ML-DFT (r2SCAN) gives Er3MnNi2Pd2 (P4/mmm) a plasma frequency of 4.27 eV.
an ML model of the study of a defect (r2SCAN, against HSE06's band edges) predicts that a Ge atom occupying an In lattice site (Ge_In) in CdCu2In2S5 (Cm) (remark: further charges may be stable) has a defect's formation energy in mid-gap, under the growth that favours it of 0.42 eV.
ML-hybrid DFT (HSE06) gives AlCoH2O6P (P3_121) an estimated band gap of 5.03 eV.
ML-DFT (r2SCAN) gives a single Fe ↔ Sb site swap in FeSb (iron monoantimonide) (P6_3/mmc) (charge: 0) an energy to exchange two nearby atoms of 3.78 eV.